Rough figures, taken from calculations and perturbed at random

monoclinic ZrO2 (P21/c), Si on Zr's site next to interstitial F
functional: approximate HSE06
remark: some electrons of Si_Zr–F_i(-3) may be the host's own; Si_Zr–F_i can rearrange into a lower defect
transition level above valence band (-1/-3): 4.85 eV

h-BN (P6$_{3}$/mmc), beryllium–boron defect pair (Be$_{\mathrm{B}}$–B$_{\mathrm{N}}$)
functional: approximate HSE06
transition level above valence band (-1/-2): 4.64 eV

alpha-Al2O3 (R-3c), C on O's site next to Ge on Al's site
functional: approximate HSE06
transition level above valence band (0/-1): 4.26 eV

alpha-GaN, lithium–boron defect pair (Li$_{\mathrm{Ga}}$–B$_{\mathrm{Ga}}$)
functional: approximate HSE06
remark: the host may rearrange around B_Ga–Li_Ga(+2); the host may rearrange around B_Ga–Li_Ga(+1)
transition level above valence band (+2/+1): 0.24 eV

ZrHfO$_{4}$ (Pc), titanium–magnesium defect pair (Ti$_{\mathrm{Hf}}$–Mg$_{\mathrm{Hf}}$), ordered mixed crystal
functional: approximate HSE06
transition level above valence band (-2/-3): 4.25 eV

monoclinic HfO$_{2}$, tungsten–magnesium defect pair (W$_{\mathrm{Hf}}$–Mg$_{\mathrm{Hf}}$)
functional: approximate HSE06
transition level above valence band (0/-1): 2.75 eV

beta-Ga2O3 (C2/m), Be on Ga's site next to N on O's site
functional: approximate HSE06
transition level above valence band (-1/-2): 2.99 eV

cubic Y2O3 (Ia-3), N on O's site next to interstitial H
functional: approximate HSE06
transition level above valence band (+3/0): 0.97 eV

diamond cubic Si (Fd-3m), Au on Si's site next to P on Si's site
functional: approximate HSE06
remark: at or just beyond a band edge in HSE06
transition level above valence band (-1/-2): 1.69 eV

rutile TiO2 (P42/mnm), Al on Ti's site next to Ga on Ti's site
functional: approximate HSE06
remark: sensitive to the host's soft mode; the host may rearrange around Al_Ti–Ga_Ti(+1)
transition level above valence band (+1/0): 0.57 eV

alpha-quartz SiO$_{2}$, vacancy–carbon defect pair (V$_{\mathrm{Si}}$–C$_{\mathrm{Si}}$)
functional: approximate HSE06
remark: C_Si–v_Si(0) may not be converged; the host may rearrange around C_Si–v_Si(-1); C_Si–v_Si can rearrange into a lower defect
transition level above valence band (0/-1): 4.04 eV

wurtzite AlN (P63mc), C on N's site next to Li on Al's site
functional: approximate HSE06
remark: C_N–Li_Al(+5) can rearrange into a lower defect; C_N–Li_Al(+5) may not be converged; C_N–Li_Al(+4) can rearrange into a lower defect; C_N–Li_Al(+4) may not be converged; C_N–Li_Al can rearrange into a lower defect
transition level above valence band (+5/+4): -0.05 eV

HfSiO$_{4}$ (I4$_{1}$/amd), phosphorus–boron defect pair (P$_{\mathrm{Si}}$–B$_{\mathrm{Si}}$)
functional: approximate HSE06
remark: some electrons of B_Si–P_Si(-4) may be the host's own; B_Si–P_Si(-4) may not be converged
transition level above valence band (-2/-4): 6.44 eV

wurtzite ZnO (P6$_{3}$mc), indium–copper defect pair (In$_{\mathrm{Zn}}$–Cu$_{\mathrm{Zn}}$)
functional: approximate HSE06
transition level above valence band (+1/0): 2.65 eV

C (Fd-3m), carbon–aluminum defect pair (C$_{\mathrm{i}}$–Al$_{\mathrm{C}}$)
functional: approximate HSE06
transition level above valence band (0/-1): 2.37 eV

ZB GaAs, silicon–silicon defect pair (Si$_{\mathrm{As}}$–Si$_{\mathrm{As}}$)
functional: approximate HSE06
transition level above valence band (-1/-2): 0.07 eV